Na3Sb (0001) on top of GeSb2Te4 (0001) by ML-r2SCAN+rVV10 with HSE06 band edges => valence offset (film less substrate) 0.36 eV
single-layer WSi2N4 in contact with Ag (111) by ML-r2SCAN+rVV10 with HSE06 band edges (remark: this method failed a lab check) => electron barrier 0.67 eV
MnSb2O4 (Pbcn) by ML-r2SCAN+U, with HSE06's ε∞ => static dielectric constant 13.8
K2Ca2IrO6 (C2/m) by ML-r2SCAN => hole mass 8.0 m_e
Ho3GaO6 (R-3), (21-31) slab by ML-r2SCAN (remark: 4f levels left out) => ionization potential 5.30 eV
ErSb2B (Pmma) by ML-r2SCAN => plasma frequency 4.01 eV
ordered CuAlTe1.5S0.5 (C2) by ML-r2SCAN (remark: without LO-TO splitting) => highest zone-center phonon 389 cm-1
MnFe3 (Imm2), (312) slab by ML-r2SCAN => surface energy 2.18 J/m2
amorphous La–Y–Ti–O (23.2 at.% La, 8.5 at.% Y, 6.9 at.% Ti and 61.4 at.% O) by ML-r2SCAN+rVV10 (remark: a learned potential made the glass) => Young's modulus 90 GPa
SnP2S6 (Cc), (010) slab by ML-r2SCAN+rVV10 => surface energy 0.35 J/m2
amorphous Zr72Al28 oxide by ML-r2SCAN (remark: a learned potential made the glass) => static dielectric constant 19.8
InxGa1−xAs (x = 0.6875)/InAs, coherently strained to (110)-oriented Al0.125Ga0.875Sb by ML-HSE06 + SOC (remark: this method failed a lab check) => electron barrier from the first layer into the second 0.10 eV
ZnGa4P4S (R3m), (11-20) surface, from the bulk band edges by ML-r2SCAN => ionization potential 5.49 eV
BaZnTeO5 (C2/c) by ML-r2SCAN => formation energy -1.86 eV/atom
Pt4TiS2 (P63/mmc) by ML-r2SCAN => shear modulus 48.7 GPa
CoRuGa2 (Fm-3m) by ML-r2SCAN, from the Fermi surface => mean plasma frequency 5.02 eV
Ca3Ni6SbAs2P3 (Pmmm) by ML-r2SCAN => bulk modulus 107 GPa
SrCaO2 (P3121), (10-12) surface by ML-r2SCAN => ionization potential 3.13 eV
K8Hg4Mo3I6Cl22 (Cm) by ML-r2SCAN+rVV10 => hole mass 4.8 m_e
Ag2In2TeSe3 (C2), Ge on In's site, in the growth that favours it most by ML-r2SCAN+rVV10 with HSE06 band edges (remark: further charges may be stable) => formation energy with Fermi level in mid gap 0.40 eV
single-layer GeSe in contact with Pd (100) by ML-r2SCAN+rVV10 => unrelaxed work of separation 2.93 J/m²
two-layer TcTe2 by ML-r2SCAN+rVV10 (remark: this method failed a lab check) => work of separation 0.329 J/m²
amorphous Al–Zr–O (32.1 at.% Al, 6.6 at.% Zr and 61.3 at.% O) by ML-r2SCAN+rVV10 (remark: a learned potential made the glass) => density 3.67 g/cm³
Rb2Y2PaS6 (C2/m) by ML-r2SCAN+rVV10 => electron effective mass 1.40 m_e